Approximate values: calculated results with some random noise added.

If you need the binding energy (positive if they attract) (between neutral defects) for Mg$_{\mathrm{Al}}$-V$_{\mathrm{O}}$ in theta-Al$_{2}$O$_{3}$, approximate DFT-HSE06 gives 2.94 eV.
Property: partition energy (inside Ge less inside Si0.25Ge0.75); system: Cl as an interstitial at the interface of Ge on Si0.25Ge0.75(001) (1.59×10¹⁴ per cm²) (remark: another sort of site lies lower; the alloy is an ordered stand-in); approximate DFT-r2SCAN value: about 0.19 eV.
The table lists the approximate DFT-r2SCAN upper bound on the migration barrier (in all three dimensions) for Zn hopping between interstitial positions in zircon-type HfSiO$_{4}$ (I4$_{1}$/amd, doubly positive) as 2.04 eV.
Based on approximate DFT-r2SCAN, the energy relative to the main interface site (in place of Si, in the first atomic layer of Si0.75Ge0.25) for As_Ge or As_Si at the interface between Si and the Si$_{0.75}$Ge$_{0.25}$(001) substrate (1.66×10¹⁴ atoms/cm²) (remark: the alloy is an ordered stand-in) is estimated at about 0.03 eV.
In this work, the hole barrier for MoO$_{3}$(100) covered by Hf$_{3}$Si$_{2}$(110) (remark: this method failed a lab check: a barrier's change between two metals on one substrate) at the approximate r2SCAN+rVV10 with HSE06 band edges level is 3.2 eV.
Method: approximate DFT-HSE06; property: binding energy (positive if they attract) (between neutral defects); structure: V$_{\mathrm{O}}$-H$_{\mathrm{i}}$ in alpha-Al$_{2}$O$_{3}$ (R$\bar{3}$c); value: about 2.2 eV.
Entry for the CdS$_{1-x}$Se$_{x}$ (x = 0.5625)/Cd$_{0.125}$Mg$_{0.875}$S$_{0.25}$Te$_{0.75}$ heterojunction, coherently strained to (001)-oriented GaSb: approximate HSE06 + SOC hole barrier from the first layer into the second = about -0.62 eV.
